Neural-network predictions for possibly hypothetical materials (not calculations)

According to ML-r2SCAN meta-GGA, Mg9InSb2Pd3Rh6 (P4/mmm, no. 123) has a bare plasma frequency ω_pl of 4.21 eV.

At the ML-r2SCAN meta-GGA level, Sc3TiFeSnSb (P3m1, no. 156) shows a bare plasma frequency ω_pl of 1.78 eV.